Estimated by a model fitted to DFT

- 4H-SiC, complex of a Co interstitial defect and a Si vacancy: ML-estimated HSE06 (remark: shallow levels aren't counted) acceptor ionization energy (-1/0) 1.83 eV